ML estimates for real and hypothetical materials:

[ML-r²SCAN] La4Ti9SnO26 (P63/m): hole mass = 4.4 m_e
[ML-r²SCAN+rVV10] Pb(111) on NaCl(110) (rock salt structure) (remark: this method failed a lab check): work of separation = 0.28 J/m²
[ML-GW (G0W0 from r²SCAN)] Zn2OMo5 (No. 12): estimated band gap = 0.10 eV
[ML-r²SCAN+rVV10] Al2O3(0001) (R-3c) on PaN(111) (Fm-3m) (remark: this method failed a lab check): work of separation = 2.32 J/m²
[an ML model of the study of adsorption in HSE06+D4 (starting from r²SCAN+rVV10's structures)] ULi6S6 (0001) surface (No. 166): adsorption energy of NH3 by HSE06+D4 = -0.81 eV
[ML-r²SCAN] Sn in W at 450 K: free energy of segregation to grain boundaries = -1.55 eV
[ML-r²SCAN] amorphous Fe72Ni28 oxynitride with 13% N (remark: a learned potential made the glass): static dielectric constant = 14.8
[ML-HSE] La2ZnTiO6 (lanthanum zinc titanate) (No. 14), point defect H(i) (remark: further charges may be stable): transition level above valence band (+1/0) = 3.77 eV
[ML-r²SCAN] Te-doped Cu at 850 K: free energy of segregation to grain boundaries = -0.92 eV
[ML-r²SCAN] NbN8 (P6/mmm): estimated band gap = 0.00 eV
[ML-r²SCAN+rVV10] CuAu(101)–WO3(−101) interface (remark: this method failed a lab check): work of separation = 0.53 J/m²
[ML-r²SCAN+rVV10] NbN(100) (Fm-3m) on CaF2(110) (Fm-3m) (remark: this method failed a lab check): work of separation = 0.77 J/m²
[ML-r²SCAN] FrCs3As12O32 (C2/c): hole mass = 10.0 m_e
[ML-r²SCAN] YCu3Ni (I4mm): shear modulus = 32.8 GPa
[ML-r²SCAN] GaFe3Ba (No. 74): estimated band gap = 0.00 eV
[ML-HSE06 + spin-orbit coupling] interface of Al0.875Ga0.125As0.9375Sb0.0625 with Al0.8125Ga0.1875As0.1875Sb0.8125, coherently strained to (001)-oriented In0.9625Ga0.0375P (remark: this method failed a lab check): electron barrier from the first layer into the second = 0.24 eV